ML estimates for known or invented materials

With ML-r²SCAN+rVV10, we obtain for melt-quenched amorphous As3Ge14S51Te32 (remark: a learned potential made the glass) a tensile modulus of 16.2 GPa.
With ML-r²SCAN+rVV10, we obtain for amorphous Ge20Si10Ag55S15 (remark: a learned potential made the glass) a tensile modulus of 52.0 GPa.
With ML-r²SCAN+rVV10, we obtain for amorphous Bi50Si36Nb14 oxide (remark: a learned potential made the glass) a tensile modulus of 57 GPa.
With ML-r²SCAN+rVV10, we obtain for melt-quenched amorphous Ga0.7Lu0.3O1.5 (remark: a learned potential made the glass) a tensile modulus of 110 GPa.